| Crystal | Space group | Functional | Real part of the refractive index at 589 nm with the electric field perpendicular to c |
|---|---|---|---|
| tetragonal ordered BiOI0.25Br0.75 | P4mm | ML-r2SCAN shifted to the HSE06 gap+SOC | 2.93 |
| tetragonal Mn2Se4Si | I-4 | ML-r2SCAN+rVV10 shifted to the HSE06 gap | 2.60 |
| Cu2BeSiTe4 | I-42m | ML-r2SCAN+rVV10 shifted to the HSE06 gap | 3.31 |
| rhombohedral CaCl6Pu | R-3 | ML-r2SCAN+rVV10 shifted to the HSE06 gap | 1.87 |
| MgSb2Te4 | R-3m | ML-r2SCAN+rVV10 shifted to the HSE06 gap | 5.79 |
| hexagonal AgFSrTe | P-6 | ML-r2SCAN+rVV10 shifted to the HSE06 gap | 2.71 |
| trigonal Ca3Lu2MoO9 | P-3m1 | ML-r2SCAN shifted to the HSE06 gap | 2.18 |
| rhombohedral ordered Sr0.5Ca0.5S | R-3m | ML-r2SCAN+rVV10 shifted to the HSE06 gap | 2.18 |
| tetragonal Ba2F2O | I4/mmm | ML-r2SCAN shifted to the HSE06 gap+SOC | 1.71 |
| tetragonal Ac2N2O2Zr | I4/mmm | ML-r2SCAN shifted to the HSE06 gap | 2.62 |
| hexagonal diarsenic pentoxide (As2O5) | P63/mmc | ML-r2SCAN+rVV10 shifted to the HSE06 gap | 1.82 |
| Cs2PoF6 | P31c | ML-r2SCAN shifted to the HSE06 gap | 1.62 |
| tetragonal BrI5K2Th | I4mm | ML-r2SCAN+rVV10 shifted to the HSE06 gap | 2.02 |
| CsIBrF | R3m | ML-r2SCAN+rVV10 shifted to the HSE06 gap | 1.60 |
| hexagonal CrGeLi2S4 | P-6m2 | ML-r2SCAN shifted to the HSE06 gap | 3.30 |
| trigonal InO8Rb3V2 | P-3m1 | ML-r2SCAN shifted to the HSE06 gap | 1.88 |